Ba0.42Si0.35Hf0.15B0.08O1.54 glass by ML-r2SCAN with HSE06's shift (remark: a learned potential made the glass; this method failed a lab check) => predicted Tauc bandgap Eg 5.87 eV
amorphous Zr38Ba22Al22Y18 oxide by ML-r2SCAN with HSE06's shift (remark: a learned potential made the glass; this method failed a lab check) => predicted Tauc bandgap Eg 5.34 eV
Hf0.44Si0.42Nb0.14O2.07 glass by ML-r2SCAN with HSE06's shift (remark: a learned potential made the glass; this method failed a lab check) => predicted Tauc bandgap Eg 4.62 eV
Lu0.55Nb0.17Se0.28 glass by ML-r2SCAN with HSE06's shift (remark: a learned potential made the glass; this method failed a lab check) => predicted Tauc bandgap Eg 2.48 eV
amorphous Ni67La21Hf9Si3 oxide by ML-r2SCAN with HSE06's shift (remark: a learned potential made the glass; this method failed a lab check) => predicted Tauc bandgap Eg 4.21 eV
amorphous Co56Zr34Sr10 oxide by ML-r2SCAN with HSE06's shift (remark: a learned potential made the glass; this method failed a lab check) => predicted Tauc bandgap Eg 4.08 eV
amorphous La72Al14Y14 oxide by ML-r2SCAN with HSE06's shift (remark: a learned potential made the glass; this method failed a lab check) => predicted Tauc bandgap Eg 5.11 eV
Al0.75Nb0.17Hf0.08O1.71 glass by ML-r2SCAN with HSE06's shift (remark: a learned potential made the glass; this method failed a lab check) => predicted Tauc bandgap Eg 4.47 eV
HfAlOxNy glass (Hf:Al = 75:25, O:N = 71:29) by ML-r2SCAN with HSE06's shift (remark: a learned potential made the glass; this method failed a lab check) => predicted Tauc bandgap Eg 3.83 eV
Ta0.64Y0.36O2.14 glass by ML-r2SCAN with HSE06's shift (remark: a learned potential made the glass; this method failed a lab check) => predicted Tauc bandgap Eg 4.86 eV
amorphous Ge75Se17Te8 by ML-r2SCAN with HSE06's shift (remark: a learned potential made the glass; this method failed a lab check) => predicted Tauc bandgap Eg 0.40 eV
amorphous Ge36Si35Y29 oxide by ML-r2SCAN with HSE06's shift (remark: a learned potential made the glass; this method failed a lab check) => predicted Tauc bandgap Eg 5.41 eV
amorphous Nb41Ti39La20 oxide by ML-r2SCAN with HSE06's shift (remark: a learned potential made the glass; this method failed a lab check) => predicted Tauc bandgap Eg 4.23 eV
amorphous Si51Al25B19Lu5 oxide by ML-r2SCAN with HSE06's shift (remark: a learned potential made the glass; this method failed a lab check) => predicted Tauc bandgap Eg 6.84 eV
amorphous Si82Sr10Ba8 oxynitride with 15% N by ML-r2SCAN with HSE06's shift (remark: a learned potential made the glass; this method failed a lab check) => predicted Tauc bandgap Eg 5.73 eV
Ge0.13Si0.87 glass by ML-r2SCAN with HSE06's shift (remark: a learned potential made the glass; this method failed a lab check) => predicted Tauc bandgap Eg 1.32 eV
Ge0.5Sb0.23Te0.27 glass by ML-r2SCAN with HSE06's shift (remark: a learned potential made the glass; this method failed a lab check) => predicted Tauc bandgap Eg 0.28 eV
amorphous Sr46Hf47Ta7 oxide by ML-r2SCAN with HSE06's shift (remark: a learned potential made the glass; this method failed a lab check) => predicted Tauc bandgap Eg 5.32 eV
amorphous Si54Mg46 oxide by ML-r2SCAN with HSE06's shift (remark: a learned potential made the glass; this method failed a lab check) => predicted Tauc bandgap Eg 5.93 eV
Ca0.42Ti0.39Al0.19O1.485 glass by ML-r2SCAN with HSE06's shift (remark: a learned potential made the glass; this method failed a lab check) => predicted Tauc bandgap Eg 4.67 eV
Ta0.87Hf0.13O2.435 glass by ML-r2SCAN with HSE06's shift (remark: a learned potential made the glass; this method failed a lab check) => predicted Tauc bandgap Eg 4.69 eV
AlZrHfOxNy glass (Al:Zr:Hf = 76:17:7, O:N = 87:13) by ML-r2SCAN with HSE06's shift (remark: a learned potential made the glass; this method failed a lab check) => predicted Tauc bandgap Eg 4.62 eV
amorphous Hf60Co28Y12 oxide by ML-r2SCAN with HSE06's shift (remark: a learned potential made the glass; this method failed a lab check) => predicted Tauc bandgap Eg 4.37 eV
Sr0.77B0.23O1.115 glass by ML-r2SCAN with HSE06's shift (remark: a learned potential made the glass; this method failed a lab check) => predicted Tauc bandgap Eg 4.41 eV